Properties predicted by machine learning for materials that may not exist (not first-principles results)

ML-r²SCAN+rVV10 with HSE06 band edges run on MoSi2N4 monolayer/VS2 (remark: this method failed a lab check) finished: electron barrier = 1.86 eV